The following values are all machine-learning estimates of the named functional's results, rather than calculations or measurements. Some random noise has been added.

If you need the interface segregation energy (lowest-energy interface site minus semiconductor bulk site) for an extra titanium atom between lattice sites located at the Si(100)/CuAl₂ boundary (remark: an idealized interface), ML-r2SCAN gives about -1.2 eV.
For the interface segregation energy (referenced to the dopant inside the semiconductor, negative if the best interface site attracts it) of an extra hydrogen atom between lattice sites at the interface of Ge(110) with an overlayer of NiSi (remark: an idealized interface), ML-r2SCAN yields -1.13 eV.
For one manganese atom in an interstitial position at the interface of Al on Si(111) (remark: an idealized interface), ML-r2SCAN gives the interfacial segregation energy as -2.14 eV.
We report the ML-r2SCAN segregation energy (dopant energy at the best interface site minus that inside the semiconductor) for a substitutional beryllium atom at the Si(100) face beneath a layer of LaGe (remark: an idealized interface) as about -1.79 eV.
Entry for iron at an interstitial site located at the Ge(110)/Lu₃Si₅ boundary (remark: an idealized interface): ML-r2SCAN segregation energy = -3.32 eV.
Modelling Ta₂Si on SiGe(100) with an extra tungsten atom between lattice sites at the interface (remark: an idealized interface) with ML-r2SCAN, one finds that the dopant segregation energy is -2.69 eV.
Within the ML-r2SCAN approximation, the segregation energy (dopant energy at the best interface site minus that inside the semiconductor) for the beryllium-on-Ge substitution where Pd₂Si (Fe2P type) meets Ge(111) (remark: an idealized interface) takes the value -0.8 eV.
Our ML-r2SCAN estimate of the solute segregation energy (energy with the dopant at its preferred interface site less that with it in the semiconductor) for the B_Si substitutional defect at the interface of Si(110) with an overlayer of Sr (remark: an idealized interface) is about -1.1 eV.
Using ML-r2SCAN, we find that the segregation energy (dopant energy at the best interface site minus that inside the semiconductor) for selenium at a site normally held by Si at the La/SiGe(100) interface (remark: an idealized interface) is -3.82 eV.
With exchange and correlation described by ML-r2SCAN, the segregation energy per atom (most stable interface position minus a position inside the semiconductor) for iron at an interstitial site at the NbIr₃/Ge(110) interface (remark: an idealized interface) is -2.0 eV.
According to ML-r2SCAN, the segregation energy (best interface site versus semiconductor bulk, negative values favour pile-up) for the Au_i defect sitting between the a-La₀.₆Al₀.₄O₁.₅ film and the Ge(100) surface (remark: an idealized interface; a learned potential made the glass) equals about -2.23 eV.
The ML-r2SCAN number for the segregation energy (best interface site versus semiconductor bulk, negative values favour pile-up) of the phosphorus-on-Si substitution at the interface of Si(111) with an overlayer of Ru (remark: an idealized interface) is -1.0 eV.
Property: interfacial segregation energy (energy at the preferred interface site, taking the semiconductor interior as zero); system: a substitutional gallium atom placed at the YCu₅ (relaxed from COD 2106139)-on-Si(110) interface (remark: an idealized interface); ML-r2SCAN value: -0.8 eV.
